Fm-3m Ni(100) on C2221 BaNb2O6(021) | ML-r2SCAN+rVV10 (remark: this method failed a lab check) | ideal work of separation (W$_{sep}$): 1.13 J m-2
Ti$_2$Co$_3$O$_9$ [P$\bar{1}$] | ML-DFT-r2SCAN | bulk modulus B: 217 GPa
Sr in Mo at 700 K | ML-DFT-r2SCAN | grain-boundary segregation free energy ΔG$_{seg}$: -2.22 eV
GaMg on amorphous HfO2 with 7 O/nm² between them | ML-DFT-r2SCAN (remark: a learned potential made the glass; this method failed a lab check) | metal gate effective work function: 3.70 eV
amorphous Be$_{0.8}$Al$_{0.2}$O$_{1.1}$ gate dielectric on Ge | ML-r2SCAN with hybrid band edges (remark: a learned potential made the glass; this method failed a lab check) | electron tunneling barrier: 3.78 eV
Pb$_2$Tl$_2$Ge$_2$O$_7$ [P$\bar{3}$m1], oxygen interstitial | ML-r2SCAN with HSE06 band edges (remark: further charges may be stable) | ε(1+/0) − E$_v$: 0.84 eV
ScNiIr2 [P4/mmm] | ML-DFT-r2SCAN | shear modulus: 109 GPa
SrZnAl2S5 [C2/m], (20-1) surface, from the bulk band edges | ML-DFT-r2SCAN | ionization potential: 6.13 eV
C$_{15}$H$_{20}$INO$_3$ [P2$_1$] | ML-DFT-HSE06 | estimated band gap E$_g$: 4.61 eV
CaB2C6 [Amm2] | an ML model of an optimally tuned hybrid | estimated band gap E$_g$: 0.95 eV
In$_{0.625}$Al$_{0.0625}$Ga$_{0.3125}$As/Al$_{0.625}$Ga$_{0.375}$As$_{0.125}$Sb$_{0.875}$, pseudomorphic on InAs(001) | ML-HSE06 + SOC (remark: this method failed a lab check) | conduction-band edge of the second layer above that of the first layer: 1.25 eV
NOPF$_6$ [P2$_1$3] | ML-r2SCAN+rVV10 | shear modulus: 10.8 GPa